ML-r2SCAN predicts that a-Co₁₇Fe₅₉P₂₄ (remark: a learned potential made the glass) has a mass per unit volume of 7.2 g/cm³. ML-r2SCAN+rVV10 predicts that melt-quenched amorphous Hf₀.₇₅Al₀.₂₅O₁.₈₇₅ (remark: a learned potential made the glass) has a mass per unit volume of 8.3 g/cm³. ML-r2SCAN+rVV10 gives melt-quenched amorphous Zr₀.₈₁Te₀.₁₄Ga₀.₀₅O₁.₉₇₅ (remark: a learned potential made the glass) a mass per unit volume of 5.5 g/cm³. ML-r2SCAN+rVV10 predicts that melt-quenched amorphous Ga₂₈Sb₇Se₆₅ (remark: a learned potential made the glass) has a mass per unit volume of 4.8 g/cm³. ML-r2SCAN predicts that a-B₁₇Ni₈Ti₇₅ (remark: a learned potential made the glass) has a mass per unit volume of 4.8 g/cm³. ML-r2SCAN predicts that a-B₂₅Fe₆₈Ta₇ (remark: a learned potential made the glass) has a mass per unit volume of 8.4 g/cm³. ML-r2SCAN+rVV10 predicts that amorphous Si68Al17Na15 oxide (remark: a learned potential made the glass) has a mass per unit volume of 2.3 g/cm³. ML-r2SCAN+rVV10 gives melt-quenched amorphous Sr₀.₆Sc₀.₃₅Ta₀.₀₅O₁.₂₅ (remark: a learned potential made the glass) a mass per unit volume of 4.5 g/cm³. ML-r2SCAN+rVV10 gives melt-quenched amorphous P₀.₇₄Hf₀.₂₆O₂.₃₇ (remark: a learned potential made the glass) a mass per unit volume of 3.8 g/cm³. ML-r2SCAN+rVV10 predicts that melt-quenched amorphous Nb₅Se₉₅ (remark: a learned potential made the glass) has a mass per unit volume of 4.2 g/cm³. ML-r2SCAN+rVV10 predicts that melt-quenched amorphous As₂₁Ge₂₁Si₂₂Te₃₆ (remark: a learned potential made the glass) has a mass per unit volume of 4.7 g/cm³. ML-r2SCAN+rVV10 gives melt-quenched amorphous Al₀.₄₉Hf₀.₃₅Y₀.₁₆O₁.₆₇₅ (remark: a learned potential made the glass) a mass per unit volume of 6.1 g/cm³.